These calculated values have been blurred a little, so none is exact

monoclinic HfO2, one Ti atom in place of a host Hf atom and a vacant O site side by side by approximate HSE06 → E_B (neutral) 0.34 eV